Estimated by a model fitted to DFT

crystal  method  remark  ideal work of separation [J/m2]
P21/m Pt6Si5(001) on P63/mmc Ta3AlC2(0001)  ML-estimated r²SCAN+rVV10  -  4.45
film of hexagonal HfB$_{2}$(11-20) on tetragonal Nb$_{21}$S$_{8}$(100)  ML-estimated r²SCAN+rVV10  -  4.78
film of C15 NdPt$_{2}$(110) on tetragonal Ba$_{4}$Sb$_{2}$O(001)  ML-estimated r²SCAN+rVV10  this method failed a lab check: work of separation  1.45
film of hexagonal NbN(10-10) on hexagonal PtSb(10-11)  ML-estimated r²SCAN+rVV10  -  1.23
film of tetragonal Y$_{2}$BiO$_{2}$(001) on orthorhombic GeSe(100)  ML-estimated r²SCAN+rVV10  this method failed a lab check: work of separation  1.78
I4/mmm La2BiO2(103) on P42/mnm FeGa3(101)  ML-estimated r²SCAN+rVV10  this method failed a lab check: work of separation  1.41
film of fcc Ag(110) on grossite CaAl$_{4}$O$_{7}$(110)  ML-estimated r²SCAN+rVV10  this method failed a lab check: work of separation  1.08
film of bcc Ta(110) on cubic V$_{3}$Sb(111)  ML-estimated r²SCAN+rVV10  -  4.24
P4/nmm LiOH(001) on Fm-3m CaS(100)  ML-estimated r²SCAN+rVV10  -  0.44
I-42d SiO2(100) on Fm-3m SrTe(100)  ML-estimated r²SCAN+rVV10  -  1.33
film of β-YSF(10-10) on tetragonal LaOBr(001)  ML-estimated r²SCAN+rVV10  -  0.27
P6/mmm TaB2(0001) on Pm-3m TmIn3(111)  ML-estimated r²SCAN+rVV10  -  3.61